ML-r2SCAN+rVV10 shifted to the HSE06 gap predicts that Cs6PdPt2I8Br4 [P-3] has a 589 nm refractive index of 2.21.
ML-r2SCAN shifted to the HSE06 gap predicts that PdIn2F8 [P2_1/c] has a 589 nm refractive index of 1.60.
ML-r2SCAN+U shifted to the HSE06 gap gives CoCrF6 [R-3] a 589 nm refractive index of 1.78.
ML-r2SCAN shifted to the HSE06 gap predicts that FrUNbO6 [P21/c] has a 589 nm refractive index of 1.96.
ML-r2SCAN shifted to the HSE06 gap predicts that AgCu2ZrO2(SeO4)2 [P1] has a 589 nm refractive index of 2.02.
ML-r2SCAN shifted to the HSE06 gap predicts that Cs3Sc2F9 [P21/c] has a 589 nm refractive index of 1.49.
ML-r2SCAN+rVV10 shifted to the HSE06 gap predicts that LaSc2Ag3Te6 [C2/m] has a 589 nm refractive index of 4.29.
an ML model of an independent-particle absorption spectrum (r2SCAN, shifted to HSE06's gap) predicts that Sc4As12Se9O27 [I4mm] has a 589 nm refractive index of 2.08.